Within ML-r2SCAN with HSE06's shift, amorphous (Y2O3)0.607(Bi2O3)0.179(GeO2)0.214 (remark: a learned potential made the glass; this method failed a lab check) is found to have a predicted Tauc gap energy ET of 3.91 eV. C2H6MnO6P2 (space group P-1) was studied in ML-r2SCAN+rVV10, where its effective mass (holes) equals 21.4 m_0. A (01-18)-oriented surface of ordered K0.5Na0.5BiSe2 (space group R-3m) was studied in ML-r2SCAN+rVV10, where its ionisation energy equals 4.91 eV. P63/mmc Tc(0001) on P63mc AlN(0001)A was studied in ML-r2SCAN+rVV10 with HSE06 band edges (remark: this method failed a lab check), where its n-type Schottky barrier height equals 2.96 eV. Within ML-r2SCAN+rVV10 with HSE06 band edges, a Rh(111) coating on BeAl2O4(100) is found to have an n-type Schottky barrier height of 5.60 eV. Within ML-r2SCAN, the Mn-Zn-Ni-Pt compound Mn2ZnNi3Pt5 (space group I4mm) is found to have a predicted bandgap of 0.00 eV. Within ML-r2SCAN, Cu2ZnSnSeS3 (space group P1) (temperature: 300) is found to have a r2SCAN-BTE orientationally averaged lattice thermal conductivity at 300 K in the isotopically pure limit of 8.0 W/mK. the Mn-Co compound MnCo3 (space group Fm-3m) was studied in ML-r2SCAN, where its orientation-averaged linear expansion coefficient α(300 K) equals 10.0 ×10⁻⁶ K⁻¹. the tetragonal KInTe2(211)/rhombohedral NaRhO2(10-14) heterointerface was studied in ML-r2SCAN+rVV10 with HSE06 band edges, where its VBM of KInTe2 relative to NaRhO2 equals 0.04 eV. A (10-1)-oriented surface of potassium osmium phosphide (K3Os2P3) (space group P21/m) was studied in ML-r2SCAN, where its E_vac − EF equals 2.12 eV. YIn2Si3O10F (space group P-1) was studied in ML-r2SCAN, where its optical dielectric constant equals 3.10. Within ML-r2SCAN+rVV10, amorphous ZrO2–TiO2–SiO2 (82 mol% ZrO2, 13 mol% TiO2, 5 mol% SiO2) (remark: a learned potential made the glass) is found to have a formation energy relative to the pure elements of -3.59 eV/atom. Within ML-r2SCAN+rVV10 with HSE06 band edges, CuPd(110) on La2SiO5(100) (X1 oxyorthosilicate structure) is found to have an n-type Schottky barrier height of 3.20 eV. zinc antimonide (ZnSb2) (space group Pna21) (at a temperature of 300 K) was studied in ML-r2SCAN+rVV10, where its lattice thermal conductivity κ_pure of isotopically pure material equals 7.2 W/mK. yttrium indium aluminum oxide (Y3In2Al3O12) (space group Ia-3d) was studied in ML-r2SCAN, where its K0 equals 169 GPa. Er0.6Sc0.4O1.5 in contact with GaAs was studied in ML-r2SCAN with hybrid band edges (remark: a learned potential made the glass; this method failed a lab check; 4f levels left out), where its conduction-edge offset (Er0.6Sc0.4O1.5 relative to GaAs) equals 1.97 eV.